Formula, Space group, Case, Method, Remark, Result
Co in hcp Co at 900 K, -, -, ML-r²SCAN, -, grain boundary segregation free energy -0.10 eV
magnesium selenide, "F-43m, cubic", Li on the Mg site, ML-HSE, further charges may be stable, charge-state transition level (0/1−) referenced to the VBM 0.81 eV
C₈H₈Ag₂N₆O₁₁Zn, "P-1, triclinic", -, ML-HSE, -, estimated band gap 3.68 eV
C7H10N2, P21/c, -, ML-r²SCAN+rVV10, without LO-TO splitting, highest phonon wavenumber at q = 0 (without LO–TO splitting) 3247 cm⁻¹
GdYO₃, "P6₃/mmc, hexagonal", -, ML-r²SCAN, without LO-TO splitting, highest phonon wavenumber at q = 0 (without LO–TO splitting) 637 cm⁻¹
Ti4Ir24RuRh3, Ia-3d, -, ML-r²SCAN, -, formation energy from the elements -0.39 eV atom⁻¹
In₅S₈, "Cm, monoclinic", -, ML-HSE, -, estimated band gap 0.81 eV
Y₆Ir₅, "C2/m, monoclinic", (31-1) face, ML-r²SCAN+rVV10, -, workfunction 3.32 eV
CuAu₃Ge, "P2₁/m, monoclinic", -, ML-r²SCAN, without LO-TO splitting, highest phonon wavenumber at q = 0 (without LO–TO splitting) 198 cm⁻¹
interface of SiGe (Ge fraction 0.875) with GaAs₀.₃₇₅P₀.₄₃₇₅Sb₀.₁₈₇₅ (substrate: Si₀.₇₅Ge₀.₂₅(001)), -, -, ML-HSE06 with spin–orbit coupling, this method failed a lab check, VBO (Si₀.₁₂₅Ge₀.₈₇₅ relative to GaAs₀.₃₇₅P₀.₄₃₇₅Sb₀.₁₈₇₅) 0.35 eV
interface of Ge with Hg₀.₁₈₇₅Zn₀.₈₁₂₅Se₀.₂₅Te₀.₇₅ (substrate: GaSb(110)), -, -, ML-HSE06 with spin–orbit coupling, this method failed a lab check, CBO (Hg₀.₁₈₇₅Zn₀.₈₁₂₅Se₀.₂₅Te₀.₇₅ relative to Ge) 0.96 eV
amorphous Si₀.₇₈Ta₀.₁₇Y₀.₀₅OxNy (N/(N+O) = 0.25), -, -, ML-HSE, a learned potential made the glass, estimated band gap including tail states 3.62 eV
Ca5In3, P-62m, -, ML-r²SCAN, -, formation energy from the elements -0.45 eV atom⁻¹
LaH(CN2), P21/m, -, ML-HSE, -, ε_∞ 4.28
RbNiZn₂, "R3m, rhombohedral", (01-15) face, ML-r²SCAN, -, surface formation energy 0.54 J/m2
Zr₃Sn₇, "Cmmm, orthorhombic", -, ML-PBEsol with spin–orbit coupling, -, resistivity ρ at 300 K 38.8 micro-ohm cm
NdGdMg₃O₆, "Pnnm, orthorhombic", -, ML-HSE, 4f levels left out, estimated band gap 5.09 eV
Y2ZnIn3Cu2, I4/mmm, "neutral Zn vacancy, Zn-rich", ML-r²SCAN, -, formation energy 0.86 eV
lithium diarsenate, "P-1, triclinic", -, ML-evGW0, -, estimated band gap 8.05 eV
interface of Ba₀.₅Pb₀.₅HfO₃ with LaInO₃ (substrate: Ba₀.₅Pb₀.₅HfO₃(001)), -, -, an ML model of a dielectric-dependent hybrid with spin–orbit coupling, this method failed a lab check, CBO (LaInO₃ relative to Ba₀.₅Pb₀.₅HfO₃) 0.03 eV
interface of Ge with InAlP (In fraction 0.625) (substrate: In₀.₃₁₂₅Ga₀.₆₈₇₅P(001)), -, -, ML-HSE06 with spin–orbit coupling, this method failed a lab check, VBO (Ge relative to In₀.₆₂₅Al₀.₃₇₅P) 1.17 eV
Ag₈In₇SbO₁₆, "R-3m, rhombohedral", (0001) face, ML-r²SCAN, -, surface formation energy 0.69 J/m2
Th₂ZrC₃, "Cmmm, orthorhombic", -, ML-r²SCAN, -, ħω_p 2.53 eV
amorphous Hf₀.₉₃Ge₀.₀₄Si₀.₀₃OxNy (N/(N+O) = 0.5), -, -, ML-r²SCAN+rVV10, a learned potential made the glass, modulus of elasticity 164 GPa
Ba₃SnO₅, "I4cm, tetragonal", -, ML-r²SCAN+rVV10, -, formation energy from the elements -2.68 eV atom⁻¹
film of Pt(111) on CrB-structured VB(111), -, -, ML-r²SCAN+rVV10, this method failed a lab check, ideal work of separation (W_sep) 4.81 J/m2
CaNiGe₂, "Cmcm, orthorhombic", "Ni_Ge + Ge_Ni antisite pair, charge: 0", ML-r²SCAN, -, formation energy of a close antisite pair 0.88 eV
Y₂Rh₅CuSi₂, "P4/mbm, tetragonal", -, ML-r²SCAN, -, ħω_p 3.00 eV
Pd(111)–monolayer PbI₂ interface, -, -, ML-r²SCAN+rVV10, -, work per unit area to rigidly separate the interface 1.11 J/m2
Sr₃Y₃MgSe₈, "R-3m, rhombohedral", -, ML-r²SCAN+rVV10, -, B_0 55 GPa
YAlO₃(001) on ZnO(11-20), -, -, ML-r²SCAN+rVV10 with HSE06 band edges, -, VBO (YAlO₃ relative to ZnO) -0.66 eV
SrCaO₂, "I4₁/amd, tetragonal", "Pr on the Sr site, at the chemical potential limit most favorable to the defect", ML-r²SCAN with HSE06 band edges, further charges may be stable, defect formation energy E^f for a mid-gap Fermi level -1.63 eV